Surrogate-model predictions

monoclinic ZrO2, 1NN complex of the Be_i defect with an extra N atom between lattice sites; ML-predicted HSE06; binding energy with pair and constituents neutral: 4.19 eV
polar orthorhombic HfO2, Y_Hf–V_Hf complex, q = -5; ML-estimated r2SCAN; rate-limiting migration barrier: 2.87 eV
α-Al2O3 (R-3c), single Ge atom replacing Al in the first coordination shell of the K interstitial; ML-HSE06 (remark: shallow levels aren't counted); transition level for 0/-2 relative to the VBM: 7.12 eV